americium arsenate (AmAsO4) (I41/a); ML-DFT (r2SCAN); hole eff. mass: 16.5 mₑ
Ge2SiSe6 (C2/c), point defect As(Ge); an ML model of the study of a defect (r²SCAN+rVV10, against HSE06's band edges, with one trapped carrier's self-interaction removed) (remark: further charges may be stable); ΔH_f of the defect at E_F = E_VBM + E_g/2 in its most favorable growth limit: 0.81 eV
melt-quenched amorphous As0.29Sb0.33S0.38; ML-DFT (r2SCAN) (remark: a learned potential made the glass); dielectric constant κ (static): 20.2
K4UO2(PO4)2 (P42/nmc), evaluated at temperature T = 300 K; ML-DFT (r2SCAN); isotopically pure lattice thermal conductivity: 0.79 W/m-K